Properties predicted by machine learning

Calculations on NH4As(NH3)O(PO4) (space group P21) with ML-r²SCAN+U+rVV10 and HSE06 yield an electronic permittivity of 2.54.
With ML-r2SCAN meta-GGA, we obtain for the (10-10) surface of ErHg2 (space group P63/mmc) a work function of 4.10 eV.
With ML-r²SCAN+rVV10, we obtain for non-crystalline (HfO$_{2}$)$_{0.571}$(P$_{2}$O$_{5}$)$_{0.25}$(Al$_{2}$O$_{3}$)$_{0.179}$ (remark: a learned potential made the glass) a density of 5.16 g/cm³.
Calculations on the (110) surface of Be3ReO3N2H (space group Pm) with ML-r²SCAN+rVV10 yield an ionization energy of 4.86 eV.
With ML-r2SCAN meta-GGA, we obtain for the (01-14) trigonal RhTa$_{3}$Ge$_{2}$C surface (space group No. 156) a work function of 4.27 eV.
With ML-HSE06 with spin–orbit coupling, we obtain for In0.875Ga0.125As/In0.5625Al0.3125Ga0.125As on GaAs(001) (remark: this method failed a lab check) an electron barrier from the first layer into the second of 0.48 eV.
With ML-r2SCAN meta-GGA, we obtain for Zr$_{3}$Y/amorphous HfSiO$_{4}$ (remark: a learned potential made the glass) a unrelaxed work of separation of 2.80 J/m².
With ML-r²SCAN with HSE06's shift, we obtain for non-crystalline W$_{5}$Sb$_{75}$Te$_{20}$ (remark: a learned potential made the glass; this method failed a lab check) a predicted Tauc gap of 0.34 eV.
Calculations on monoclinic RuGaZn$_{2}$ScO$_{7}$ (space group No. 8) with ML-r2SCAN meta-GGA yield an electronic permittivity of 5.34.
Calculations on Ir2P on BeTe(001) with ML-r2SCAN meta-GGA yield an interface energy of 0.97 J/m².
Calculations on monoclinic Hf$_{7}$Ba$_{2}$O$_{16}$ (space group No. 5) with ML-r2SCAN meta-GGA yield a mean linear thermal expansion at 300 K of 6.8 ppm/K.
With ML-r²SCAN+rVV10, we obtain for Bi$_{2}$S$_{3}$(100) deposited on trigonal La$_{2}$O$_{3}$(0001) (remark: this method failed a lab check) a work of separation of 0.48 J/m².
Calculations on HfPt$_{3}$ on top of CdZnTe$_{2}$(001) with ML-r²SCAN with HSE06 band edges (remark: this method failed a lab check) yield an electron barrier of 0.81 eV.
Calculations on Pnma ScAlO3(001) on Fm-3m K2O(111) with ML-r²SCAN+rVV10 with HSE06 band edges yield a valence offset (film less substrate) of -3.82 eV.
Calculations on a substitutional F impurity at the O site in rhombohedral CaMg$_{3}$C$_{4}$O$_{12}$ (space group No. 155) (at the allowed chemical potentials that minimize its formation energy) with ML-r²SCAN with HSE06 band edges (remark: further charges may be stable) yield a formation energy with Fermi level in mid gap of 2.43 eV.
Calculations on Hf$_{3}$Ge$_{2}$ on top of BAs(110) with ML-r2SCAN meta-GGA yield an interface energy of 0.87 J/m².
With ML-r2SCAN meta-GGA, we obtain for monoclinic BeSi$_{3}$P$_{2}$ (space group No. 12) a formation energy of -0.20 eV per atom.
With ML-r²SCAN+rVV10 with HSE06 band edges, we obtain for the Mo(110)/SrS$_{2}$(001) interface (remark: this method failed a lab check) an electron barrier of 1.67 eV.
Calculations on the (10-17) rhombohedral ScLaCS surface (space group No. 160) with ML-r2SCAN meta-GGA yield a surface energy of 0.81 J/m².
With ML-r²SCAN+rVV10, we obtain for orthorhombic Li$_{3}$Ba$_{3}$Ge$_{2}$Sb$_{3}$S$_{11}$ (space group No. 55) a predicted band gap of 1.72 eV.
Calculations on triclinic Mn$_{2}$Sb$_{2}$Se$_{2}$S$_{2}$ICl (space group No. 2) with ML-r²SCAN+rVV10 yield an electron effective mass of 0.71 electron masses.
With ML-r2SCAN meta-GGA, we obtain for the (01-12) rhombohedral Ir$_{2}$Ac$_{4}$Cl surface (space group No. 166) a surface energy of 0.55 J/m².
Calculations on amorphous In29Se56Te15 with ML-r²SCAN+rVV10 (remark: a learned potential made the glass) yield a formation energy of -0.38 eV/atom.
Calculations on the SrSnO$_{3}$/Ca$_{x}$Pb$_{1-x}$ZrO$_{3}$ (x = 0.5) heterojunction on Ba$_{0.5}$Pb$_{0.5}$Zr$_{0.5}$Ge$_{0.5}$O$_{3}$(001) with an ML model of a dielectric-dependent hybrid with spin–orbit coupling (remark: this method failed a lab check) yield a hole barrier from the first layer into the second of -1.72 eV.
Calculations on Rb2SnSe2S (space group Pm) with ML-r²SCAN+rVV10 (remark: without LO-TO splitting) yield a highest zone-center phonon of 348 cm⁻¹.
Calculations on a-Co$_{66}$Hf$_{16}$Sb$_{9}$B$_{9}$ with ML-r2SCAN meta-GGA (remark: a learned potential made the glass) yield a formation energy of -0.06 eV/atom.
With ML-r2SCAN meta-GGA, we obtain for tetragonal Pt$_{2}$Pd$_{4}$Y$_{2}$B (space group No. 123) a shear modulus of 41.5 GPa.
Calculations on Sc on Ca's site in CaH2 (space group Pnma) (in the growth that favours it most) with ML-r²SCAN with HSE06 band edges (remark: further charges may be stable) yield a formation energy with Fermi level in mid gap of -0.22 eV.
With ML-r²SCAN+rVV10, we obtain for triclinic Ga$_{8}$Cd$_{7}$HgP$_{8}$S$_{8}$ (space group No. 1) a mean lattice thermal conductivity with one isotope of each element at 300 K by the Boltzmann equation in r2SCAN of 4.5 W/(m K).
Calculations on non-crystalline Ti$_{22}$C$_{48}$H$_{30}$ (ρ = 2.333 g/cm³) with ML-r2SCAN meta-GGA (remark: a learned potential made the glass) yield a static dielectric constant of 15.1.
With ML-r2SCAN meta-GGA, we obtain for Ru in dilute solid solution in hexagonal Th (space group No. 194) a heat of solution from its element of 0.03 eV.
With ML-HSE06 hybrid DFT, we obtain for monoclinic W$_{2}$RhGaO$_{8}$ (space group No. 13) a formation energy of -1.77 eV per atom.